Neural-network predictions (not calculations):

## amorphous Nd0.8Mg0.2O1.4 on GaN
ML-r²SCAN with hybrid band edges results
remark: a learned potential made the glass; this method failed a lab check; 4f levels left out
conduction band offset ΔEc (positive if lower in GaN): 1.38 eV

## amorphous Hf1O1.22N0.52 on monolayer WS2
ML-r²SCAN with hybrid band edges results
remark: a learned potential made the glass; this method failed a lab check
conduction band offset ΔEc (positive if lower in WS2): 1.54 eV

## amorphous Be0.5Zr0.5O1.29N0.14 on Si
ML-r²SCAN with hybrid band edges results
remark: a learned potential made the glass; this method failed a lab check
conduction band offset ΔEc (positive if lower in Si): 1.28 eV

## GaN channel with an a-Ga0.7Nb0.3O1.8 dielectric
ML-r²SCAN with hybrid band edges results
remark: a learned potential made the glass; this method failed a lab check
conduction band offset ΔEc (positive if lower in GaN): 1.16 eV

## SiGe channel with an a-Sc0.9Sr0.1O1.45 dielectric
ML-r²SCAN with hybrid band edges results
remark: a learned potential made the glass; this method failed a lab check
conduction band offset ΔEc (positive if lower in SiGe): 2.08 eV

## amorphous Ta1O2.14N0.24 on 4H-SiC
ML-r²SCAN with hybrid band edges results
remark: a learned potential made the glass; this method failed a lab check
conduction band offset ΔEc (positive if lower in 4H-SiC): 0.13 eV

## 4H-SiC channel with an a-Ti0.6Al0.4O1.31N0.33 dielectric
ML-r²SCAN with hybrid band edges results
remark: a learned potential made the glass; this method failed a lab check
conduction band offset ΔEc (positive if lower in 4H-SiC): -0.50 eV

## GaN channel with an a-Pr0.6Sc0.4O1.29N0.14 dielectric
ML-r²SCAN with hybrid band edges results
remark: a learned potential made the glass; this method failed a lab check; 4f levels left out
conduction band offset ΔEc (positive if lower in GaN): 1.39 eV

## monolayer WS2 channel with an a-Al0.8Y0.2O1.5 dielectric
ML-r²SCAN with hybrid band edges results
remark: a learned potential made the glass; this method failed a lab check
conduction band offset ΔEc (positive if lower in WS2): 2.14 eV

## amorphous Y0.6Al0.4O1.5 on monolayer MoTe2
ML-r²SCAN with hybrid band edges results
remark: a learned potential made the glass; this method failed a lab check
conduction band offset ΔEc (positive if lower in MoTe2): 2.56 eV

## amorphous Ba0.6Si0.4O1.2N0.13 on 4H-SiC
ML-r²SCAN with hybrid band edges results
remark: a learned potential made the glass; this method failed a lab check
conduction band offset ΔEc (positive if lower in 4H-SiC): 0.93 eV

## amorphous CaO on GaN
ML-r²SCAN with hybrid band edges results
remark: a learned potential made the glass; this method failed a lab check
conduction band offset ΔEc (positive if lower in GaN): 1.04 eV

## GaN channel with an a-Si0.7Nb0.3O2.15 dielectric
ML-r²SCAN with hybrid band edges results
remark: a learned potential made the glass; this method failed a lab check
conduction band offset ΔEc (positive if lower in GaN): 1.89 eV

## amorphous Sc2Zr2O7 on monolayer WS2
ML-r²SCAN with hybrid band edges, after melting in r²SCAN results
remark: this method failed a lab check
conduction band offset ΔEc (positive if lower in WS2): 1.88 eV

## monolayer WS2 channel with an a-Si0.6In0.4O1.8 dielectric
ML-r²SCAN with hybrid band edges results
remark: a learned potential made the glass; this method failed a lab check
conduction band offset ΔEc (positive if lower in WS2): 0.17 eV

## monolayer MoTe2 channel with an a-LuO1.29N0.14 dielectric
ML-r²SCAN with hybrid band edges results
remark: a learned potential made the glass; this method failed a lab check
conduction band offset ΔEc (positive if lower in MoTe2): 2.50 eV

## GaN channel with an a-Si0.8Nb0.2O2.1 dielectric
ML-r²SCAN with hybrid band edges results
remark: a learned potential made the glass; this method failed a lab check
conduction band offset ΔEc (positive if lower in GaN): 2.30 eV

## GaN channel with an a-GaScO3 dielectric
ML-r²SCAN with hybrid band edges results
remark: a learned potential made the glass; this method failed a lab check
conduction band offset ΔEc (positive if lower in GaN): 1.18 eV

## 4H-SiC channel with an a-Si0.6Ba0.4O1.6 dielectric
ML-r²SCAN with hybrid band edges results
remark: a learned potential made the glass; this method failed a lab check
conduction band offset ΔEc (positive if lower in 4H-SiC): 1.75 eV

## monolayer WSe2 channel with an a-Zr0.7La0.3O1.85 dielectric
ML-r²SCAN with hybrid band edges results
remark: a learned potential made the glass; this method failed a lab check
conduction band offset ΔEc (positive if lower in WSe2): 1.98 eV

## InGaAs2 channel with an a-GeO1.71N0.19 dielectric
ML-r²SCAN with hybrid band edges results
remark: a learned potential made the glass; this method failed a lab check
conduction band offset ΔEc (positive if lower in InGaAs2): 1.52 eV

## amorphous Ga0.6Ti0.4O1.7 on Si
ML-r²SCAN with hybrid band edges results
remark: a learned potential made the glass; this method failed a lab check
conduction band offset ΔEc (positive if lower in Si): 0.37 eV

## amorphous Al1S1.09N0.27 on monolayer WSe2
ML-r²SCAN with hybrid band edges results
remark: a learned potential made the glass; this method failed a lab check
conduction band offset ΔEc (positive if lower in WSe2): 0.99 eV

## monolayer WSe2 channel with an a-Nb0.8Sn0.2O2.4 dielectric
ML-r²SCAN with hybrid band edges results
remark: a learned potential made the glass; this method failed a lab check
conduction band offset ΔEc (positive if lower in WSe2): -0.45 eV